Machine-learning estimates, not calculations

- aluminum diboride (0001) (P6/mmm)/nickel disilicide (111) (Fm-3m) stack: surrogate r²SCAN+rVV10 W_sep 1.71 J/m2
- interface between CuZn(110) and zinc tungstate (010): surrogate r²SCAN+rVV10 (remark: this method failed a lab check: a work of adhesion's change between two substrates) W_sep 0.67 J/m2
- Pbcn Mo2C(101) on Pm-3m RuAl(111): surrogate r²SCAN+rVV10 W_sep 5.21 J/m2
- P63/mmc Nb2GaC(0001) on Fm-3m NdN(100): surrogate r²SCAN+rVV10 (remark: this method failed a lab check: work of separation) W_sep 2.55 J/m2
- Zr9S2(001) (I4_1/amd)/tungsten disilicide (001) (I4/mmm) stack: surrogate r²SCAN+rVV10 W_sep 4.21 J/m2
- Fm-3m YB12(110) on Fm-3m NdSb(100): surrogate r²SCAN+rVV10 W_sep 1.91 J/m2
- Pbam Ti9Se2(010) on Pnnm CuSe2(010): surrogate r²SCAN+rVV10 W_sep 2.56 J/m2
- interface between gold(001) and Ti-terminated pentatitanium trisilicide (0001): surrogate r²SCAN+rVV10 (remark: this method has passed no lab check, and failed one on pairs that react) W_sep 3.66 J/m2
- Im-3m Cr(110) on Fm-3m PbS(111): surrogate r²SCAN+rVV10 (remark: this method failed a lab check: work of separation) W_sep 1.42 J/m2
- lanthanum disilicate (011) (P2_1/c)/lithium sulfide (110) (Fm-3m) stack: surrogate r²SCAN+rVV10 W_sep 0.94 J/m2
- YGe3(010) (Cmcm)/tin sesquisulfide (101) (Pnma) stack: surrogate r²SCAN+rVV10 (remark: this method failed a lab check: work of separation) W_sep 1.45 J/m2
- zinc monoantimonide (100) (Pbca)/Th2N2Te(102) (I4/mmm) stack: surrogate r²SCAN+rVV10 W_sep 0.46 J/m2
- tantalum nitride (100) (Fm-3m)/Nb3Si2(100) (P4/mbm) stack: surrogate r²SCAN+rVV10 W_sep 3.19 J/m2
- cobalt(100) (Fm-3m)/rubidium hexachlorotellurate (111) (Fm-3m) stack: surrogate r²SCAN+rVV10 (remark: this method failed a lab check: work of separation) W_sep 0.96 J/m2
- Zr3Si(100) (P4_2/n)/magnesium(0001) (P6_3/mmc) stack: surrogate r²SCAN+rVV10 W_sep 2.06 J/m2
- P63/mmc NiAs(10-10) on Pna21 BeSiN2(010): surrogate r²SCAN+rVV10 (remark: this method failed a lab check: work of separation) W_sep 1.26 J/m2
- indium monoselenide (0001) (R3m)/barium zincate (10-10) (P3_121) stack: surrogate r²SCAN+rVV10 W_sep 0.38 J/m2
- scandium dodecaboride (100) (Fm-3m)/calcium metaantimonate (10-12) (P-31m) stack: surrogate r²SCAN+rVV10 (remark: this method failed a lab check: work of separation) W_sep 2.83 J/m2
- R-3m LiPb(11-20) on R-3m PdCoO2(01-12): surrogate r²SCAN+rVV10 W_sep 1.99 J/m2
- ruthenium(0001) (P6_3/mmc)/arsenic(0001) (R-3m) stack: surrogate r²SCAN+rVV10 W_sep 2.27 J/m2
- molybdenum dioxide (100) (P4_2/mnm)/titanium silicon carbide (0001) (P6_3/mmc) stack: surrogate r²SCAN+rVV10 W_sep 4.32 J/m2
- palladium diarsenide (110) (Pa-3)/LaPd3(110) (Pm-3m) stack: surrogate r²SCAN+rVV10 W_sep 2.75 J/m2
- NbRu(101) (P4/mmm)/CuBSe2(101) (I-42d) stack: surrogate r²SCAN+rVV10 (remark: this method failed a lab check: work of separation) W_sep 2.58 J/m2
- P-6m2 WC(10-10) on I41/amd ThCl4(001): surrogate r²SCAN+rVV10 (remark: this method failed a lab check: work of separation) W_sep 0.39 J/m2
- interface between Al3Sc(111) and strontium molybdate (001): surrogate r²SCAN+rVV10 (remark: this method failed a lab check: a work of adhesion's change between two substrates) W_sep 0.9 J/m2
- TmNiSb(110) (F-43m)/copper zinc germanium sulfide (110) (I-42m) stack: surrogate r²SCAN+rVV10 W_sep 1.66 J/m2
- Fm-3m TaC(100) on Pm-3m Pd3Sn(100): surrogate r²SCAN+rVV10 W_sep 2.91 J/m2
- aluminum phosphate (0001) (P3_121)/calcium bromide (110) (Pnnm) stack: surrogate r²SCAN+rVV10 W_sep 0.59 J/m2
- Mn2Au(001) (I4/mmm)/palladium monosilicide (111) (Pnma) stack: surrogate r²SCAN+rVV10 W_sep 3.22 J/m2
- SrNb4O6(001) (P4/mmm)/InGaAs2(001) (P-4m2) [zincblende (100)] stack: surrogate r²SCAN+rVV10 (remark: this method failed a lab check: work of separation) W_sep 1.28 J/m2
- ceria(110) (Fm-3m)/Ca3GeO(121) (Imma) stack: surrogate r²SCAN+rVV10 W_sep 2.23 J/m2
- interface between copper(001) and lithium oxide (110): surrogate r²SCAN+rVV10 (remark: this method failed a lab check: a work of adhesion's change between two substrates) W_sep 1.11 J/m2